Estimates for ideal, clean interfaces

ML-predicted r²SCAN+rVV10 predicts that a Pb(100)/Cu6Sn5(100) junction has a work of separation (WoS) of 1.17 J m-2.